A fitted model's guesses for possibly hypothetical materials (not simulated directly).

BAs (110) contacted by Pt3In was studied in ML-r²SCAN, where its interfacial energy equals 0.81 J m⁻². Within ML-r²SCAN, ZnO (10-10) contacted by Y2In is found to have an interfacial energy of -6.08 J m⁻². Within ML-r²SCAN, F-terminated diamond (110) contacted by Zr2Si is found to have an interfacial energy of -3.38 J m⁻². Within ML-r²SCAN, YRh2 on ZnTe(001) is found to have an interfacial energy of 0.16 J m⁻².